According to ML-r2SCAN, Sc4Rh2Al5 (P2/m) has an optical dielectric constant (real part, 633 nm) of -6.1.
According to ML-r²SCAN+rVV10, Ta$_4$Cr$_4$Te$_{16}$Pd (P4mm) has an optical dielectric constant (real part, 633 nm) of 8.1.
According to ML-r2SCAN, LaPdAl$_5$ (P4/mmm) has an optical dielectric constant (real part, 633 nm) of 1.6.
According to ML-r2SCAN, Zr$_2$Ni$_2$Zn (Cmmm) has an optical dielectric constant (real part, 633 nm) of -1.5.
At the ML-r2SCAN level, LaNi4Sn (Cmmm) shows an optical dielectric constant (real part, 633 nm) of -7.1.
At the ML-r2SCAN level, Cr$_2$Co$_3$C$_4$ (P6$_3$/mmc) shows an optical dielectric constant (real part, 633 nm) of 4.4.
At the ML-r2SCAN level, AuAs (I4/mmm) shows an optical dielectric constant (real part, 633 nm) of -1.3.
At the ML-r2SCAN level, Ca2ScZn6InP4 (C2/m) shows an optical dielectric constant (real part, 633 nm) of 10.9.
At the ML-r2SCAN level, Y$_3$FeIn$_2$ (P4/mmm) shows an optical dielectric constant (real part, 633 nm) of 2.9.
According to ML-r²SCAN+rVV10, ZrTaTe$_4$ (C2/m) has an optical dielectric constant (real part, 633 nm) of 1.3.
At the ML-r2SCAN level, Si$_5$Pt (P-62m) shows an optical dielectric constant (real part, 633 nm) of 16.3.
At the ML-r2SCAN level, La4Pt3Ga (R-3m) shows an optical dielectric constant (real part, 633 nm) of -4.6.